Surrogate-model predictions

[surrogate r²SCAN+rVV10] monoclinic Pd₇Se₂(100) covered by delafossite PtCoO₂(0001): work of separation = 4.01 J/m^2
[surrogate r²SCAN+rVV10] Cu(001)/Mo-terminated SrMoO₃(001) (cubic perovskite structure) (remark: this method has passed no lab check, and failed one on pairs that react): work of separation = 1.7 J/m^2
[surrogate r²SCAN+rVV10] cubic LaNi₂(111) covered by trigonal Ti₆O(0001): work of separation = 3.02 J/m^2
[surrogate r²SCAN+rVV10] Pm-3m Pd3Sn(100) on Fd-3m HfW2(100): work of separation = 5.01 J/m^2